These calculated values have been blurred a little, so none is exact.

Here the energy of segregation to the interface from within In0.5Ga0.5As for an interstitial copper atom at the interface of In0.5Ga0.5As grown on (001)-oriented InP (0.72·10¹⁴ at./cm²) is given by approximate r2SCAN meta-GGA as about -0.10 eV.
Density functional theory with approximate HSE06 hybrid DFT puts the energy of segregation to the interface from within Si0.5Ge0.5 for Mg in place of Ge or Si at the interface of Si0.5Ge0.5 on Si(110) (1.19×10¹⁴ per cm²) (remark: another sort of site lies lower; the alloy is an ordered stand-in) at about 0.02 eV.
For the dopant segregation energy (interface minus Si bulk) of an interstitial fluorine impurity at the film-substrate interface of Si0.5Ge0.5 on Si(110) (0.6·10¹⁴ at./cm²) (remark: the alloy is an ordered stand-in), approximate r2SCAN meta-GGA yields -0.1 eV.
The table lists the approximate r2SCAN meta-GGA energy of segregation to the interface from within Si0.75Ge0.25 for Be in place of Ge or Si at the interface of Si on Si0.75Ge0.25(001) (0.83×10¹⁴ per cm²) (remark: the alloy is an ordered stand-in) as about 0.05 eV.
